Approximate values from a learned model for real and hypothetical materials:

ML-r2SCAN gives triclinic CuGa₁₆N₂₁Si₃Tc (space group P1̄) an electronic permittivity of 6.4.
ML-r2SCAN gives TcNbO4 (space group Cm) an electronic permittivity of 10.
ML-HSE06 gives orthorhombic B₄MoSc (space group Pbam) an electronic permittivity of 26.
ML-HSE06 gives tetragonal NiO₄Sn₂ (space group I4₁/a) an electronic permittivity of 5.0.
ML-HSEsol predicts that Mg4Be3ZnS8 (space group Pna21) has an electronic permittivity of 4.3.
ML-r²SCAN and r²SCAN+rVV10 gives trigonal Bi₂Cl₂SeTe (space group P3m1) an electronic permittivity of 7.9.
ML-r2SCAN predicts that Sr6TiRu3TaO18 (space group R3) has an electronic permittivity by r2SCAN of 7.4.
ML-r2SCAN gives Ba2Al2Se2S5 (space group P21/c) an electronic permittivity by r2SCAN of 4.7.
ML-r2SCAN predicts that Cs3EuF7 (space group Cm) has an electronic permittivity of 2.8.
ML-HSE06 predicts that orthorhombic NiO₃Te (space group Cmce) has an electronic permittivity of 4.5.
ML-HSE06 predicts that triclinic Cd₃Hg₂Pb₂S₁₀Zn₃ (space group P1̄) has an electronic permittivity of 6.6.
ML-HSE06 predicts that trigonal As₂CaMg₂ (space group P3̄m1) has an electronic permittivity of 7.7.